Properties predicted by machine learning for possibly hypothetical materials:

Task: estimate the ML-r2SCAN result for Sc5Co2Rh2Ga [P4/mbm].
Answer: lowest bulk plasmon energy 13.0 eV

Task: estimate the ML-r2SCAN with HSE06 band edges result for the point defect S<sub>P</sub> in NaP [P2<sub>1</sub>2<sub>1</sub>2<sub>1</sub>, no. 19] (in the growth that favours it most) (remark: further charges may be stable).
Answer: formation energy in the -1 charge state with the Fermi level at the valence band maximum 3.06 eV

Task: estimate the ML-r2SCAN result for Al<sub>18</sub>CuPt<sub>8</sub>Sr<sub>8</sub>Te<sub>2</sub> [P4/mbm, no. 127].
Answer: calculated density 6.30 g cm⁻³

Task: estimate the ML-r2SCAN+rVV10 result for Ga<sub>2</sub>In<sub>4</sub>SSe<sub>7</sub>V<sub>2</sub> [P-1, no. 2].
Answer: energy of cohesion 3.72 eV/atom